Machine-learning estimates, not calculations

crystal  symmetry  case  theory  result
SiC  F-43m  Au_Si with a neighbouring V_Si in the +1 charge state, 3C  ML-estimated r2SCAN  migration barrier 4.38 eV
WSe2  -  interstitially diffusing P with charge +3, bulk 2H  ML-estimated HSE06  energy barrier for diffusion (excluding formation) 1.41 eV
ZrO2  P21/c  interstitial gold diffusion, monoclinic, charge +2  estimated r2SCAN  migration energy 3.16 eV
Y2O3  Ia-3  Hf migration by the interstitial mechanism, bixbyite, charge 0  ML-r2SCAN  activation energy for migration 1.8 eV
zinc-blende ZnSe  -  Sn(i)(+2)  estimated r2SCAN  migration energy 0.96 eV
ZnS  F-43m  Li_i^+1, zinc-blende  ML-predicted r2SCAN  migration barrier 0.59 eV
wurtzite ZnO  -  Ga(i) in the +1 charge state  surrogate r2SCAN  rate-limiting migration barrier 0.75 eV